Machine-learning estimates, not calculations

bixbyite In2O3, Sb on In's site next to Sc on In's site by ML-predicted HSE06 → binding energy (positive if they attract) (Fermi level at the host's own trapped hole's level) -0.12 eV
zinc-blende InP, complex of phosphorus in place of one indium atom and interstitial carbon by ML-estimated HSE06 → binding energy with pair and constituents neutral 2.27 eV
rutile GeO2, Br interstitial [+1] by estimated r2SCAN → migration enthalpy 0.58 eV
wurtzite GaN in P63mc, complex of a Na atom occupying a Ga site and Si in place of one N atom by ML-estimated HSE06 (remark: shallow levels aren't counted) → transition level above valence band (+3/+1) 1.21 eV
monoclinic HfO2, nearest-neighbor pair of a Li atom at an interstitial site and W on the Hf site by ML-estimated HSE06 → association energy for W_Hf(-1) + Li_i(-1) → W_Hf–Li_i(-2) 1.1 eV
Ga2O3, interstitial N atom in the -3 charge state, β-phase by ML-r2SCAN → diffusion barrier 1.46 eV
CaF2 in Fm-3m, Sn_Ca-F_i pair by surrogate HSE06 (remark: shallow levels aren't counted) → +1/-1 level relative to the VBM 5.75 eV
diamond-cubic Ge in Fd-3m, Ge vacancy and a single Zn atom replacing Ge on neighbouring sites by ML-HSE06 → fixed-charge binding energy (q = -3) 0.52 eV
SiC in F-43m, Ru substituting Si and migrating via a Si vacancy, q = +1, 3C by surrogate r2SCAN → migration barrier 4.66 eV
silicon, Ca_Si-N_i pair by ML-HSE06 → binding energy of the neutral pair 1.76 eV
C-type Y2O3, I occupying one O site immediately neighbouring substitutional Mo on the Y site by ML-estimated HSE06 (remark: shallow levels aren't counted) → -1/-2 ionization level above the VBM 5.1 eV
ZnTe in F-43m, C_Te–V_Te pair, q = +2, zinc-blende by ML-estimated HSE06 → rate-limiting migration barrier 1.7 eV